Machine-learning estimates, not calculations

## Pm-3m Sc3InN(110) on Pm-3m VTc(110)
ML-r2SCAN+rVV10 results
W<sub>sep</sub>: 2.85 J m-2

## Li (100)/cubic HfO<sub>2</sub> (110)
ML-r2SCAN+rVV10 results
remark: this method failed a lab check: work of separation
W<sub>sep</sub>: 1.62 J m-2

## Yb (111)/MnAl (001)
ML-r2SCAN+rVV10 results
W<sub>sep</sub>: 2.28 J m-2

## AlAs (100)/Ba<sub>2</sub>ZrS<sub>4</sub> (001)
ML-r2SCAN+rVV10 results
W<sub>sep</sub>: 0.91 J m-2

## Ag (111) coating on SrMoO<sub>4</sub> (001)
ML-r2SCAN+rVV10 results
remark: this method failed a lab check: a work of adhesion's change between two substrates
W<sub>sep</sub>: 0.49 J m-2

## SrMg (110)/SrS<sub>2</sub> (001)
ML-r2SCAN+rVV10 results
remark: this method failed a lab check: work of separation
W<sub>sep</sub>: 2.46 J m-2

## TiGa<sub>3</sub> (001)/CdZnTe<sub>2</sub> (100) [zincblende (110)]
ML-r2SCAN+rVV10 results
remark: this method failed a lab check: work of separation
W<sub>sep</sub>: 1.15 J m-2

## Cu<sub>3</sub>Au (111) coating on YB<sub>2</sub> (10−11)
ML-r2SCAN+rVV10 results
remark: this method has passed no lab check, and failed one on pairs that react
W<sub>sep</sub>: 2.8 J m-2

## Pm-3m MgPd(111) on P-3m1 ZrTe2(0001)
ML-r2SCAN+rVV10 results
W<sub>sep</sub>: 1.17 J m-2

## R-3c Ni3C(01-12) on Pnnm FeP2(001)
ML-r2SCAN+rVV10 results
remark: this method failed a lab check: work of separation
W<sub>sep</sub>: 3.82 J m-2

## TaNi<sub>2</sub> (001)/TcP<sub>3</sub> (100)
ML-r2SCAN+rVV10 results
remark: this method failed a lab check: work of separation
W<sub>sep</sub>: 3.3 J m-2

## SrMg (100)/Cu (100)
ML-r2SCAN+rVV10 results
W<sub>sep</sub>: 2.05 J m-2